Surrogate-model predictions for real and hypothetical materials:

Formula, Functional, Remark, Effective workfunction Φ_eff [eV]
SbTa on amorphous HfO2 with 4.5 O/nm² between them, ML-r2SCAN, a learned potential made the glass; this method failed a lab check, 4.6
crystalline HfRh/a-ZrO2, ML-r2SCAN, a learned potential made the glass; this method failed a lab check, 3.7